Surrogate-model predictions

At the surrogate HSE06 level, Sn on C's site next to interstitial O in C (Fd-3m) shows a binding energy (positive if they attract) (between neutral defects) of 0.55 eV. At the estimated HSE06 level, As on Si's site next to Sc on C's site in 4H-SiC shows a E_B (neutral) of 2.8 eV. At the ML-HSE06 level, a Mg atom occupying a Ga site next to Mn on the Ga site in zinc-blende GaAs shows a binding energy of the -1 complex of 0.08 eV. At the ML-estimated HSE06 level, substitutional Hf on the Zn site as a nearest neighbour of the Mn interstitial in zinc-blende ZnSe (F-43m) shows a charge-neutral pair binding energy of 0.72 eV. According to ML-estimated HSE06, a single Zr atom replacing Ga directly beside the Mo_Ga substitutional defect in β-Ga2O3 has a binding energy (attraction positive) for Mo_Ga(0) + Zr_Ga(+1) → Mo_Ga–Zr_Ga(+1) of 0.08 eV. At the ML-HSE06 level, a single C atom replacing N as a nearest neighbour of the Zr-on-Si substitution in beta-Si3N4 shows a binding energy (positive if they attract) (between neutral defects) of -0.44 eV. At the estimated HSE06 level, a complex of the Zn-on-Hf substitution and the Al_Si substitutional defect at nearest-neighbour separation in HfSiO4 (I41/amd) shows a binding energy (attraction positive) for Al_Si(-1) + Zn_Hf(-1) → Al_Si–Zn_Hf(-2) of 0.09 eV. According to estimated HSE06, the Li-on-Sr substitution in the first coordination shell of Be occupying one Sr site in tetragonal SrTiO3 (I4/mcm) has a complex binding energy for total charge -1 of 0.02 eV. According to ML-HSE06, a complex of Al in place of one Si atom and Te at an O site in alpha-quartz SiO2 (P3221) has a binding energy (positive if they attract) (Al_Si(-1) + Te_O(0) → Al_Si–Te_O(-1)) of 0.33 eV. According to ML-predicted HSE06, one Cr atom in an interstitial position adjacent to substitutional W on the In site in bixbyite In2O3 has a binding energy (positive if they attract) (W_In(+3) + Cr_i(0) + e⁻ → W_In–Cr_i(+2)) of 0.81 eV. At the ML-HSE06 level, Cl on the O sublattice adjacent to W on the Zr sublattice in monoclinic ZrO2 shows an association energy for Cl_O(+1) + W_Zr(+1) → Cl_O–W_Zr(+2) of 0.03 eV. At the ML-estimated HSE06 level, a nearest-neighbor pair of a Mn interstitial and a Ta atom occupying a Hf site in monoclinic HfO2 shows a binding energy (attraction positive) for Ta_Hf(-1) + Mn_i(-1) → Ta_Hf–Mn_i(-2) of 0.33 eV.